Rough figures, taken from calculations and perturbed at random

Crystal	Space group	System	Method	Remark	Result
ordered Hf0.5Zr0.5O2	Pc	defect pair of carbon replacing oxygen and carbon replacing oxygen (CO–CO), ordered alloy phase	approximate DFT-HSE06	a level of C_O–C_O may be missing	charge-state transition level (2+/0) under the CBM 2.29 eV
beta-Ga2O3	-	defect pair of beryllium replacing gallium and sulfur replacing oxygen (BeGa–SO)	approximate DFT-HSE06	-	pair binding energy (positive = bound) for neutral pair from neutral constituents 1.21 eV
alpha-Al2O3	-	defect pair of carbon replacing aluminum and the hydrogen interstitial (C_Al–H_i)	approximate DFT-HSE06	C_Al–H_i(-2) has rearranged away from the named sites	charge-state transition level (0/2-) referenced to the VBM 6.15 eV
3C-SiC	F-43m	defect pair of nitrogen replacing carbon and oxygen replacing carbon (NC–OC)	approximate DFT-HSE06	-	pair binding energy (positive = bound) for N_C^{•} + O_C^{••} -> (N_C-O_C)^{•••} -1.23 eV
Si2N2O	Cmc21	As migration by the interstitial mechanism, orthorhombic, charge +1	approximate DFT-HSE06	At the highest saddle the closed shell isn't the lowest electronic state; If the spin changes on the way, to 2 unpaired electrons, the barrier in r2SCAN could be as low as 0.53 eV; If the spin changes on the way, to 2 unpaired electrons, the barrier in HSE06 could be as low as 0.58 eV	E_mig along [0 0 1] 1.45 eV
monoclinic HfO2	P21/c	defect pair of titanium replacing hafnium and interstitial oxygen (Ti_Hf–O_i)	approximate DFT-HSE06	-	pair binding energy (positive = bound) for neutral pair from neutral constituents -0.14 eV
hexagonal GaN	-	defect pair of beryllium replacing gallium and lithium replacing gallium (BeGa–LiGa)	approximate DFT-HSE06	the host may rearrange around Be_Ga–Li_Ga(0)	pair binding energy (positive = bound) for neutral pair from neutral constituents 1.24 eV
zinc-blende BAs	-	defect pair of carbon replacing arsenic and carbon replacing arsenic (CAs–CAs)	approximate DFT-HSE06	-	pair binding energy (positive = bound) for neutral pair from neutral constituents -0.19 eV